{"formula": "C₂SiV₅", "sg": "Immm", "xc": "ML-r2SCAN", "shear modulus [GPa]": 129}
{"formula": "S₃Tl₂", "sg": "Cmc2₁", "xc": "ML-PBEsol", "shear modulus [GPa]": 8.0}
{"formula": "La3Al3Si3O4", "sg": "Fd-3m", "xc": "ML-r2SCAN", "shear modulus [GPa]": 57}
{"formula": "Na4P6N12Te", "sg": "I-43m", "xc": "ML-r2SCAN", "shear modulus [GPa]": 64}
{"formula": "SrCa4Ag2", "sg": "P21/m", "xc": "ML-r2SCAN", "shear modulus [GPa]": 8.4}
{"formula": "BiInS₂", "sg": "P2₁/m", "xc": "ML-r2SCAN", "shear modulus [GPa]": 15.7}
{"formula": "C₃Mo₃Sc", "sg": "Pm3̄m", "xc": "ML-r2SCAN", "shear modulus [GPa]": 184}
{"formula": "Ag₆In₅Pt", "sg": "C2/m", "xc": "ML-r2SCAN+rVV10", "shear modulus [GPa]": 24.2}
{"formula": "GaN₅Y₄", "sg": "I4/m", "xc": "ML-r2SCAN", "shear modulus [GPa]": 110}
{"formula": "Fe₄P₂Ta", "sg": "P4₂/mnm", "xc": "ML-r2SCAN", "shear modulus [GPa]": 72}
{"formula": "La9Co2Pb3", "sg": "P-3m1", "xc": "ML-r2SCAN", "shear modulus [GPa]": 21.9}
{"formula": "CFORb", "sg": "P2₁2₁2₁", "xc": "ML-r2SCAN", "shear modulus [GPa]": 6.7}
{"formula": "Ni₂Ti₅", "sg": "C2/c", "xc": "ML-PBEsol", "shear modulus [GPa]": 38.0}
{"formula": "Ce₂MgN₁₀Zr₅", "sg": "Cm", "xc": "ML-r2SCAN", "shear modulus [GPa]": 102}
{"formula": "K3CuSeSi3", "sg": "Pmn21", "xc": "ML-r2SCAN", "shear modulus [GPa]": 10.9}
{"formula": "Ga₈RhSc₅Sn₂Zn₈", "sg": "Cm", "xc": "ML-r2SCAN", "shear modulus [GPa]": 44.8}
{"formula": "Al₃Fe₄Zn", "sg": "Im3̄m", "xc": "ML-r2SCAN", "shear modulus [GPa]": 67}
{"formula": "Cd₃Hg₂MoPd₈", "sg": "Immm", "xc": "ML-r2SCAN", "shear modulus [GPa]": 42.2}
{"formula": "BaI₂O₈", "sg": "P3̄", "xc": "ML-r2SCAN", "shear modulus [GPa]": 16.7}
{"formula": "Cu₁₁O₃₆Si₆Sn₆", "sg": "C2", "xc": "ML-r2SCAN+U", "shear modulus [GPa]": 63}
{"formula": "Cu6Se3S", "sg": "Cmm2", "xc": "ML-r2SCAN", "shear modulus [GPa]": 20.8}
{"formula": "MgN₃V₂", "sg": "R3̄m", "xc": "ML-r2SCAN", "shear modulus [GPa]": 196}
{"formula": "Au₂PRb₂Se₆TeY₄", "sg": "Cmcm", "xc": "ML-r2SCAN+rVV10", "shear modulus [GPa]": 23.0}
{"formula": "AsBa₂In₃Sr₆", "sg": "R3̄m", "xc": "ML-r2SCAN", "shear modulus [GPa]": 11.7}